{"formula": "Zn21Cu13Pd2Pt7", "sg": "I4/mmm", "case": "(112) surface", "xc": "an ML model of the study of adsorption in HSE06 (starting from r2SCAN+rVV10's structures)", "hydrogen adsorption energy calculated with the HSE06 hybrid functional [eV]": -0.43}
{"formula": "AlGaAs2(112) (P-4m2) [zincblende (110)]/MgCN2(11-20) (R-3m) heterostructure", "xc": "ML-r2SCAN+rVV10 with HSE06 band edges", "barrier height for holes going from AlGaAs2 to MgCN2 [eV]": 2.35}
{"formula": "Cs2Ca3CeO6", "sg": "C2/m, monoclinic", "xc": "ML-r2SCAN meta-GGA", "hole effective mass m_p* [mₑ]": 3.6}
{"formula": "ZnSn16Ir3Pd4", "sg": "P4/mmm", "xc": "ML-r2SCAN meta-GGA", "rigidity modulus [GPa]": 24.9}